Estimated by a model fitted to DFT

PtGe(001) (Pnma) on a HfW2(100) (Fd-3m) substrate by surrogate r2SCAN+rVV10 => work per unit area to separate the interface into two free surfaces 4.36 J m-2
W(111) (Pm-3n) on a HfO2(111) (Fm-3m) substrate by surrogate r2SCAN+rVV10 (remark: this method failed a lab check: work of separation) => work per unit area to separate the interface into two free surfaces 2.53 J m-2